Properties predicted by machine learning for real and hypothetical materials (not first-principles results):

Task: estimate the ML-DFT-r2SCAN result for Zr0.52Hf0.24Mg0.24O1.76 glass (remark: a learned potential made the glass).
Answer: static dielectric constant 20

Task: estimate the ML-DFT-r2SCAN result for MgZn2-type HoTc2.
Answer: bulk modulus 178 GPa

Task: estimate the ML-DFT-r2SCAN result for v_P[0] in RaZnP2O7 (P-1) (P-rich).
Answer: formation energy 11.9 eV

Task: estimate the ML-DFT-r2SCAN result for the Zn–Pt exchange defect in Pt2AuZn2 (P4/mbm) (charge: 0).
Answer: energy to exchange two nearby atoms 1.0 eV

Q: What does ML-DFT-HSE06 give for H_i in HgCd2Te2Se (Cmc2_1) (remark: further charges may be stable)?
A: The transition level above valence band (+1/0) is 1.0 eV.

Q: What does ML-r2SCAN+rVV10 give for YIn7N8 (P3m1)?
A: The bulk modulus is 142 GPa.

Task: estimate the ML-r2SCAN+rVV10 result for the Cs8Sn3PbI8Cl8(010) surface (P2/c).
Answer: surface energy 0.2 J/m²

Q: What does ML-RPBE give for the YNi3Si2(11-3) surface (C2/m)?
A: The adsorption energy of N by RPBE is -0.4 eV.

Task: estimate the ML-DFT-r2SCAN result for Mo4IrPt10Rh (P1).
Answer: plasma frequency 3.2 eV

Q: What does ML-DFT-HSE06 give for the (010) surface of Y2BaMnO6 (C2/m) (from the bulk band edges)?
A: The ionization potential is 5.1 eV.

Q: What does ML-DFT-r2SCAN give for MgIrSn (F-43m)?
A: The plasma frequency is 6.5 eV.

Task: estimate the ML-DFT-r2SCAN result for Ge0.53Ta0.39Mg0.08O2.12 glass (remark: a learned potential made the glass).
Answer: formation energy -2.5 eV/atom

Q: What does ML-r2SCAN+rVV10 give for Pd2AsSe (P21/c)?
A: The formation energy is -0.3 eV per atom.

Q: What does ML-HSE06+SOC give for the junction between InxAl1−xSb (x = 0.25) and InSb, (001) orientation, at the in-plane lattice constant of GaSb (remark: this method failed a lab check)?
A: The hole barrier from the first layer into the second is -0.5 eV.

Task: estimate the ML model of a learned potential result for Se0.92Si0.08 glass.
Answer: density 3.8 g/cm³

Task: estimate the ML-DFT-r2SCAN result for MnFeSn (P-3m1).
Answer: bulk modulus 88 GPa

Q: What does ML-DFT-r2SCAN give for the Sn3Al4(100) surface (Pnma)?
A: The work function is 4.3 eV.

Q: What does ML-DFT-r2SCAN give for CsSeF6 (R-3m)?
A: The predicted band gap is 0.5 eV.

Q: What does ML-r2SCAN+rVV10 give for Al0.44Si0.33Hf0.23O1.78 glass (remark: a learned potential made the glass)?
A: The formation energy is -3.2 eV/atom.

Q: What does ML-RPBE give for the (001) surface of Be3Co18C2N (P21)?
A: The adsorption energy of H by RPBE is -0.4 eV.

Q: What does ML-r2SCAN+rVV10 give for Si0.68W0.17P0.15O2.24 glass (remark: a learned potential made the glass)?
A: The formation energy is -2.7 eV/atom.

Task: estimate the ML-r2SCAN+rVV10 result for the V8AlN4(11-3) surface (C2/m).
Answer: work function 4.0 eV

Q: What does ML-DFT-HSE06 give for Cr2Ti3V(PO4)6 (P1)?
A: The predicted band gap is 1.6 eV.

Task: estimate the ML-DFT-r2SCAN result for potassium ytterbium diselenide (KYbSe2) (R-3m).
Answer: shear modulus 23 GPa

Q: What does ML-DFT-r2SCAN give for Ba3Ti2IrO9 (R-3m)?
A: The predicted band gap is 0.0 eV.

Q: What does ML-DFT-HSE06 give for Na3S2Al3Si14 (R-3m)?
A: The formation energy is -0.2 eV per atom.

Task: estimate the ML-r2SCAN+rVV10 result for LiDy3Al10C10 (P-1).
Answer: bulk modulus 151 GPa

Task: estimate the ML-DFT-r2SCAN result for the RuTiB(0001) surface (P-6m2).
Answer: surface energy 2.7 J/m²

Q: What does ML-DFT-HSE06 give for S_i in Zn4Cd4SeS7 (P1) (remark: further charges may be stable)?
A: The transition level above valence band (+1/0) is 0.5 eV.

Q: What does ML-DFT-r2SCAN give for a-SiO2 covered by crystalline VN (remark: a learned potential made the glass; this method failed a lab check)?
A: The effective work function is 4.0 eV.

Q: What does ML-r2SCAN with HSE06 band edges give for Nb_Ca in Ca2HfO4 (Pbam) (in the growth that favours it most) (remark: further charges may be stable)?
A: The formation energy with Fermi level in mid gap is -0.9 eV.

Task: estimate the ML-DFT-r2SCAN result for a dilute Ta dopant in tungsten (W).
Answer: heat of solution from its element -0.5 eV